GaH$_{14}$C$_{10}$Se$_4$N$_4$O$_4$ [#6] | ML-r2SCAN+rVV10 | m$_e$* 6 mₑ
ZnMoO$_4$ [#141] | ML-DFT-HSE06 | predicted band gap 4.8 eV